{"compound": "MgSnP2", "space_group": "C2/c", "system": "(510) surface, from the bulk band edges", "method": "ML-hybrid DFT (HSE06)", "IP [eV]": 5.46}
{"compound": "ScAlN2(110) [Pmc2_1] [wurtzite (10-10)] on a GeTe(11-20) [R3m] substrate", "method": "ML-r²SCAN+rVV10 with HSE06 band edges", "hole barrier from the film into the substrate [eV]": -2.32}